compound  method  remark  n-type Schottky barrier [eV]
Mg(101̄0)/antimonene monolayer junction  ML-r²SCAN+rVV10 with HSE06 band edges  this method failed a lab check  0.65
In(101)/WSi₂N₄ monolayer junction  ML-r²SCAN+rVV10 with HSE06 band edges  this method failed a lab check  0.76
HfSiS/ZrS₂ monolayer junction  ML-r²SCAN+rVV10 with HSE06 band edges  this method failed a lab check  0.26
TiC(100)/WSSe monolayer (Se side down) junction  ML-r²SCAN+rVV10 with HSE06 band edges  this method failed a lab check  1.20
Ag(111)/arsenene monolayer junction  ML-r²SCAN+rVV10 with HSE06 band edges  this method failed a lab check  0.52
Hf(101̄0)/MoS₂ monolayer junction  ML-r²SCAN+rVV10 with HSE06 band edges  this method failed a lab check  0.98
Ta(110)/GeS monolayer junction  ML-r²SCAN+rVV10 with HSE06 band edges  this method failed a lab check  1.22
Y(101̄0)/HfS₂ monolayer junction  ML-r²SCAN+rVV10 with HSE06 band edges  this method failed a lab check  0.38
NiSi₂(110)/HfSe₂ monolayer junction  ML-r²SCAN+rVV10 with HSE06 band edges  this method failed a lab check  0.30
VTe₂/HfSe₂ monolayer junction  ML-r²SCAN+rVV10 with HSE06 band edges  this method failed a lab check  0.27
monolayer Bi2Se3 on V(110)  ML-r²SCAN+rVV10 with HSE06 band edges  this method failed a lab check  -0.40
Mo(110)/SnSe₂ monolayer junction  ML-r²SCAN+rVV10 with HSE06 band edges  this method failed a lab check  0.49